Estimates for ideal, clean interfaces

formula, theory, remark, work of separation [J/m²]
VN(100) (Fm3̄m) grown on KCl(100) (Fm3̄m), ML-estimated r2SCAN+rVV10, this method failed a lab check: work of separation, 0.34
Ga₄GeO₈(001) (C2/m) grown on Cu₂SiS₃(010) (Cc), ML-estimated r2SCAN+rVV10, -, 0.94
Sc₃InN(110) (Pm3̄m) grown on ZrS₂(0001) (P3̄m1), ML-estimated r2SCAN+rVV10, this method failed a lab check: work of separation, 1.82
Ti₂GaN(0001) (P6₃/mmc) grown on CaSnF₆(112̄0) (R3̄), ML-estimated r2SCAN+rVV10, this method failed a lab check: work of separation, 3.21
Cu₃Al(001) (Pmmn) grown on La(100) (Fm3̄m), ML-estimated r2SCAN+rVV10, -, 2.39
VTc(110) (Pm3̄m) grown on Na(100) (Im3̄m), ML-estimated r2SCAN+rVV10, -, 1.31
Ho(0001) (P6₃/mmc) grown on TiO₂(101) (P4₂/mnm), ML-estimated r2SCAN+rVV10, this method failed a lab check: work of separation, 3.03
Fe₃Si(111) (Fm3̄m) grown on Ti₃SiC₂(0001) (P6₃/mmc), ML-estimated r2SCAN+rVV10, -, 4.93
TiN(100) (Fm3̄m) grown on PtGe₂(101) (Pnnm), ML-estimated r2SCAN+rVV10, -, 1.4
HfMo₂(111) (Fd3̄m) grown on Ti₃AlC₂(0001) (P6₃/mmc), ML-estimated r2SCAN+rVV10, -, 5.34
TbZn(110) (Pm3̄m) grown on TaN(112̄0) (P6̄m2), ML-estimated r2SCAN+rVV10, -, 3.42
Fm-3m Cu(110) on Fm-3m Rh(111), ML-estimated r2SCAN+rVV10, -, 3.76
SrRuO₃(100) (Pnma) grown on ScF₃(110) (Pm3̄m), ML-estimated r2SCAN+rVV10, this method failed a lab check: work of separation, 2.06
Fd-3m Ti2C(100) on Fm-3m YSb(100), ML-estimated r2SCAN+rVV10, -, 2.06
Fm-3m Li2O(111) on P63mc CdSe(10-10), ML-estimated r2SCAN+rVV10, -, 0.43
I41md NbAs(101) on P213 PtAl(111), ML-estimated r2SCAN+rVV10, -, 3.01